ML estimates for known or invented materials

[ML-HSE06] BaCu3Mn4O12 [Im-3]: predicted bandgap = 1.20 eV
[ML-HSE06] Ba6SrY2Al6O18 [R-3m]: predicted bandgap = 1.49 eV
[ML-DD-r2SCANH with spin-orbit coupling] Ba8Zr8Ti8MnSn7O48 [Pnma, orthorhombic]: predicted bandgap = 2.88 eV
[ML-HSE06] BO [R-3m, rhombohedral]: predicted bandgap = 4.63 eV
[ML-DD-r2SCANH with spin-orbit coupling] TaOCl3 [P-3]: predicted bandgap = 5.68 eV
[ML-HSE06] La2(SO3)3 [P-1, triclinic]: predicted bandgap = 5.43 eV
[ML-DD-RSH-CAM with spin-orbit coupling] Ag2Ta4O11 [C2/m, monoclinic]: predicted bandgap = 4.64 eV
[ML-HSE06] Zn9Sb4P2Pb3O2 [Cmmm, orthorhombic]: predicted bandgap = 0.05 eV
[ML-HSE06] Ba3P2O [Pbam]: predicted bandgap = 1.31 eV
[ML-HSE06] RbBaUS4 [I4mm, tetragonal]: predicted bandgap = 2.17 eV
[ML-HSE06] K2MoO2Se2 [C2/c, monoclinic]: predicted bandgap = 2.32 eV
[ML-HSE06] Co4Ni5W [Pca21, orthorhombic]: predicted bandgap = 0.00 eV